Surrogate-model predictions

crystal  space group  case  theory  migration barrier [eV]
ordered zincblende In0.5Ga0.5As  P-4m2  migration of the Mo interstitial, q=+1  ML-r2SCAN meta-GGA  0.66
wurtzite BeO  P63mc  diffusion of Be-site La via Be vacancies, q=-1  ML-estimated r2SCAN meta-GGA  2.59
monoclinic HfO2  P21/c  diffusion of Hf-site In via Hf vacancies, q=-5  ML-r2SCAN meta-GGA  2.31
diamond-cubic C  Fd-3m  migration of the W interstitial, q=+1  ML-predicted r2SCAN meta-GGA  3.73
titanium nitride (TiN)  -  diffusion of N-site Zn via N vacancies  ML-r2SCAN meta-GGA  3.56
SnO2  P42/mnm  Co migration by the interstitial mechanism, rutile, charge +1  ML-predicted r2SCAN meta-GGA  0.45
corundum Al2O3  R-3c  migration of the Ba interstitial, q=+2  estimated HSE06 hybrid DFT  3.3
Ge  Fd-3m  Ta migration by the interstitial mechanism, diamond-cubic, charge 0  ML-estimated HSE06 hybrid DFT  1.82
zinc selenide (ZnSe)  -  migration of the C interstitial, q=0  surrogate r2SCAN meta-GGA  0.94
zinc telluride (ZnTe)  -  migration of the Ge interstitial, q=+2  ML-r2SCAN meta-GGA  0.96
α-quartz SiO2  P3221  diffusion of O-site Te via O vacancies, q=+2  ML-estimated r2SCAN meta-GGA  3.94
aluminum nitride (AlN)  -  migration of the C interstitial, q=0  ML-r2SCAN meta-GGA  1.79
W  -  diffusion of W-site Ge via W vacancies  surrogate r2SCAN meta-GGA  2.17
rhombohedral LiTaO3  R3c  migration of the Fe interstitial, q=+2  ML-r2SCAN meta-GGA  1.63
α-quartz GeO2  P3121  migration of the N interstitial, q=+1  ML-predicted HSE06 hybrid DFT  1.57
Si  -  migration of the Cr interstitial, q=+1  ML-predicted r2SCAN meta-GGA  0.86
cadmium telluride (CdTe)  -  migration of the Si interstitial, q=+1  surrogate r2SCAN meta-GGA  0.58
SiC  P63mc  Mn migration by the interstitial mechanism, 4H, charge +2  ML-HSE06 hybrid DFT  2.79
β-Ga2O3  C2/m  diffusion of O-site N via O vacancies, q=+3  ML-r2SCAN meta-GGA  1.94
zircon-type HfSiO4  I41/amd  diffusion of O-site I via O vacancies, q=+3  ML-predicted r2SCAN meta-GGA  3.42
gallium phosphide (GaP)  -  migration of the Au interstitial, q=+1  surrogate r2SCAN meta-GGA  0.53
gallium antimonide (GaSb)  -  migration of the N interstitial, q=-2  ML-predicted HSE06 hybrid DFT  1.15
fluorite-type CaF2  Fm-3m  migration of the Pd interstitial, q=0  surrogate r2SCAN meta-GGA  0.8
magnesium oxide (MgO)  -  migration of the Sn interstitial, q=0  estimated HSE06 hybrid DFT  0.64
zinc oxide (ZnO)  -  diffusion of O-site Te via O vacancies, q=+2  ML-estimated r2SCAN meta-GGA  2.08
orthorhombic Si2N2O  Cmc21  diffusion of N-site S via N vacancies, q=+4  ML-r2SCAN meta-GGA  3.37
GaAs  F-43m  O migration by the interstitial mechanism, zinc-blende, charge -2  estimated HSE06 hybrid DFT  1.77
tetragonal ZrO2  P42/nmc  migration of the Fe interstitial, q=+1  ML-estimated r2SCAN meta-GGA  1.75
garnet Y3Al5O12  Ia-3d  diffusion of O-site C via O vacancies, q=-2  surrogate r2SCAN meta-GGA  3.44
rhombohedral LaAlO3  R-3c  migration of the As interstitial, q=+3  estimated HSE06 hybrid DFT  2.03
bulk 2H-WS2  P63/mmc  migration of the As interstitial, q=-1  ML-estimated r2SCAN meta-GGA  0.9
aluminum arsenide (AlAs)  -  migration of the Sb interstitial, q=+3  ML-r2SCAN meta-GGA  1.67